# Surrogate-model predictions for known or invented materials

We ran ML-r²SCAN+rVV10 on the Mo(110)/1L-SnO contact and found that its unrelaxed work of separation is 1.73 J/m².
We ran ML-HSE06 on the Bi vacancy (V_Bi) in RaMgBi2O5 (space group P2_1/c) (remark: further charges may be stable) and found that its transition level above valence band (0/-1) is 1.44 eV.
When Mg2SiSe4 (space group I-42m) is calculated with ML-HSE06, the predicted band gap is 3.70 eV.
When Be6FeRh (space group Pm-3m) is calculated with ML-r2SCAN, the plasma frequency is 4.80 eV.
When substitutional P on the Ge site (P_Ge) in Ba2Ge (space group Pnma) (in the growth that favours it most) is calculated with ML-r²SCAN with HSE06 band edges (remark: further charges may be stable), the formation energy with Fermi level in mid gap is -0.12 eV.
When VPd12 (space group I4/m) is calculated with ML-r2SCAN, the bulk modulus is 184 GPa.
When Zr5Al3C2 (space group Cmcm) is calculated with ML-r2SCAN, the formation energy is -0.67 eV per atom.
When Bi5Ti2Te2 (space group Cmce) is calculated with ML-r²SCAN+rVV10, the plasma frequency is 2.49 eV.